Surrogate-model predictions

We ran ML-r2SCAN+rVV10 on Im-3m Ta(100) on P-4m2 InGaAs2(001) [zincblende (100)] (remark: this method failed a lab check: work of separation) and found that its work of separation W_sep is 3.1 J m-2. When a Ca4As2O (001) [I4/mmm]/AlP (110) [F-43m] junction is calculated with ML-r2SCAN+rVV10, the work of separation W_sep is 0.7 J m-2. We ran ML-r2SCAN+rVV10 on a Pd2Ge (11-21) [P-62m]/RuAl (100) [Pm-3m] junction and found that its work of separation W_sep is 4.1 J m-2. When a FePt (100) [P4/mmm]/Pt (111) [Fm-3m] junction is calculated with ML-r2SCAN+rVV10, the work of separation W_sep is 4.6 J m-2. When a CoGe (100) [C2/m]/Ru (0001) [P6_3/mmc] junction is calculated with ML-r2SCAN+rVV10, the work of separation W_sep is 3.9 J m-2. When Pm-3n Nb3Pt(100) on P63/mmc Ta2AlC(0001) is calculated with ML-r2SCAN+rVV10, the work of separation W_sep is 5.4 J m-2. We ran ML-r2SCAN+rVV10 on a Sb2Te3 (0001) [R-3m]/Cs2PtCl6 (111) [Fm-3m] junction and found that its work of separation W_sep is 0.2 J m-2. When a Cu3Au (100) [Pm-3m]/KYS2 (10-14) [R-3m] junction is calculated with ML-r2SCAN+rVV10 (remark: this method failed a lab check: work of separation), the work of separation W_sep is 1.1 J m-2. We ran ML-r2SCAN+rVV10 on a CuAl (11-2) [C2/m]/YAg (110) [Pm-3m] junction and found that its work of separation W_sep is 2.6 J m-2. We ran ML-r2SCAN+rVV10 on a MgAg (100) [Pm-3m]/HfO2 (11-1) [P2_1/c] junction (remark: this method failed a lab check: work of separation) and found that its work of separation W_sep is 1.3 J m-2. When an Ir (100) [Fm-3m]/Bi2TeO5 (100) [Aem2] junction is calculated with ML-r2SCAN+rVV10 (remark: this method failed a lab check: work of separation), the work of separation W_sep is 1.4 J m-2. We ran ML-r2SCAN+rVV10 on a ThTe (110) [Pm-3m]/BaTiO3 (100) [P4mm] junction (remark: this method failed a lab check: work of separation) and found that its work of separation W_sep is 2.5 J m-2. We ran ML-r2SCAN+rVV10 on a TiGa3 (001) [I4/mmm]/Gd2BiO2 (103) [I4/mmm] junction and found that its work of separation W_sep is 1.7 J m-2. We ran ML-r2SCAN+rVV10 on a Pt2B (10-10) [P6_3/mmc]/BaAg5 (0001) [P6/mmm] junction and found that its work of separation W_sep is 2.5 J m-2. When a PbTiO3 (100) [P4mm]/LaCrO3 (100) [Pnma] junction is calculated with ML-r2SCAN+rVV10, the work of separation W_sep is 1.9 J m-2. We ran ML-r2SCAN+rVV10 on the Mo (110)/bismite-structured Bi2O3 (010) interface (remark: this method failed a lab check: a work of adhesion's change between two substrates) and found that its work of separation W_sep is 1.5 J m-2.